A fitted model's guesses for known or invented materials (not first-principles results)

formula	space group	system	functional	remark	result
zinc vanadium oxide (Zn2V2O7)	C2/c, No. 15	F substitutional on O (F_O)	ML-DFT-HSE06	further charges may be stable	(+/0) thermodynamic transition level below the conduction band edge 1.63 eV
C6H2K2N2O4	Pnma, No. 62	-	ML-DFT-r2SCAN	-	F_vib(50 K) 144.3 meV atom⁻¹
KAc(SO4)2	P-1, No. 2	-	ML-r2SCAN + SOC	-	valence-band spin-splitting coefficient α 0.0000 eV Å
Sr2BReO6	P1	-	ML-r2SCAN shifted to the HSE06 gap	-	threshold energy for direct absorption of 1 per micrometer 1.68 eV
Ge(SeO4)2	C2/c, No. 15	-	ML-r2SCAN+rVV10 shifted to the HSE06 gap	-	threshold energy for direct absorption of 10 per micrometer 6.01 eV
Ga7Fe14Cu7Pt4Rh7	F-43m, No. 216	-	ML-DFT-r2SCAN	-	Pugh's ductility index (B/G) 3.13
rubidium tantalum niobium oxide (Rb2TaNbO6)	P4/mmm, No. 123	-	ML-r2SCAN + SOC	-	spin splitting ΔE_VB 0.00 meV
intermetallic TaRuAl2	P4/mmm, No. 123	-	ML-DFT-r2SCAN	-	characteristic Debye temperature Θ 462 K